{"formula": "CaCeCl2F15", "sg": "C2/c", "xc": "ML-r²SCAN", "ΔE to next VB (same spin) [eV]": 0.002}
{"formula": "Ce6MgSi2S14", "sg": "I4/mmm", "xc": "ML-r²SCAN", "ΔE to next VB (same spin) [eV]": 0.000}
{"formula": "RbCePo2", "sg": "P63/mmc", "xc": "ML-r2SCAN+rVV10", "ΔE to next VB (same spin) [eV]": 0.000}
{"formula": "V2O4F", "sg": "Cc", "xc": "ML-r2SCAN+U", "ΔE to next VB (same spin) [eV]": 0.007}
{"formula": "Na6ZnCr4AgF21", "sg": "P21/c", "xc": "ML-r2SCAN+U", "ΔE to next VB (same spin) [eV]": 0.000}
{"formula": "Ge14Ga8Br2N2O2Os", "sg": "P-1", "xc": "ML-r2SCAN+rVV10", "ΔE to next VB (same spin) [eV]": 0.018}
{"formula": "SrCuMg2F8", "sg": "Cmmm", "xc": "ML-r2SCAN+U", "ΔE to next VB (same spin) [eV]": 0.692}
{"formula": "SmCo(TeO3)2Cl", "sg": "P-1", "xc": "ML-r2SCAN+U", "ΔE to next VB (same spin) [eV]": 0.013}
{"formula": "Fe3VP6Te2O24", "sg": "R3", "xc": "ML-r2SCAN+U", "ΔE to next VB (same spin) [eV]": 0.154}
{"formula": "Li3UCe2S6", "sg": "C2/m", "xc": "ML-r²SCAN", "ΔE to next VB (same spin) [eV]": 0.010}
{"formula": "Ag2GeFeF6", "sg": "Fm-3m", "xc": "ML-r2SCAN+U", "ΔE to next VB (same spin) [eV]": 0.716}
{"formula": "Cs2PaCu2Ge2S8", "sg": "C2/m", "xc": "ML-r2SCAN+rVV10", "ΔE to next VB (same spin) [eV]": 0.652}